Wherever a method is named below, the value is a machine-learned estimate of what it would give, not a calculation or measurement. Some random noise has been added.

For Na on Si's site next to interstitial Ru in diamond cubic Si (Fd-3m), the binding energy (positive if they attract) (between neutral defects) at the surrogate HSE06 level of theory is about 3.0 eV.
For Bi on Si's site next to Nb on Ge's site in zinc-blende SiGe (F-43m, an ordered alloy), the binding energy (positive if they attract) (between neutral defects) at the surrogate HSE06 level of theory is 1.42 eV.
System: a Sn–Li defect pair (Sn<sub>Si</sub>–Li<sub>Ge</sub>) in zinc-blende Si<sub>0.5</sub>Ge<sub>0.5</sub> (F-43m, cubic, ordered mixed crystal); functional: surrogate HSE06; binding energy (positive if they attract) (between neutral defects): about 1.62 eV.
The table lists the surrogate r²SCAN+rVV10 relaxed separation work (lower of the values for leaving the impurity on the film or on the substrate) for the TiN (001)/FeB-type HfSi (111) boundary decorated with H at an areal density of 2.1 nm^-2 (remark: this method has passed no lab check, and failed one on pairs that react) as 1.6 J m⁻².
With exchange and correlation described by surrogate r2SCAN, the interface segregation energy for interstitial Zn located at the Si (001)/HfMo2 (relaxed from COD 1522747) boundary (remark: an idealized interface) is about -1.98 eV.
For the binding energy of the complex (neutral pair from neutral constituents, positive means attraction) of the Bi<sub>N</sub>-Fe<sub>i</sub> associate in h-BN, surrogate HSE06 yields about 1.2 eV.
Note that the surrogate HSE06 neutral-pair binding energy for 1L MoS2 with a single Ni adatom sitting right next to Pt substituting for Mo is 2.5 eV.
Next is an interface between WGe2 and Si (001) containing one Cr atom in an interstitial position (remark: an idealized interface), where surrogate r2SCAN puts the dopant segregation energy at -2.0 eV.
Surrogate r2SCAN segregation energy (negative when the best interface site is more stable than a site inside the semiconductor) for one N atom in an interstitial position placed at the amorphous La0.9Ga0.1O1.5-on-SiGe (001) interface (remark: an idealized interface; a learned potential made the glass): -1.6 eV.
For the binding energy (positive if they attract) (between neutral defects) for a bismuth–tantalum defect pair (Bi(P)–Ta(i)) in 3C-gallium phosphide, the surrogate HSE06 value is 0.07 eV.
If you need the binding energy (positive if they attract) (between neutral defects) for a pair made of Nb at the Si position and Ca at the Ge position in zinc-blende GeSi (ordered mixed crystal), surrogate HSE06 gives 3.47 eV.
Note on Pd on Al's site next to interstitial Mn in rhombohedral LaAlO3 (R-3c): binding energy for neutral pair from neutral constituents (positive means attraction) with surrogate HSE06 is 3.0 eV.
Q: What is the surrogate r2SCAN relaxed work of separation (impurity left on the energetically preferred surface) for the Cd (0001)-on-ZrO2 (101) (tetragonal zirconia type) interface carrying 4.4 atoms/nm² of N (remark: not checked against measurements)? A: 0.7 J m⁻².
With surrogate HSE06, the pairing energy (neutral defects, > 0 is attractive) for Sn on W's site next to interstitial Cl in 2H-WS2 (P63/mmc) is 0.7 eV.
The surrogate HSE06 number for the binding energy (positive if they attract) (between neutral defects) of a vacancy of As next to Fe on B's site in cubic BAs (F-43m) is about 2.7 eV.
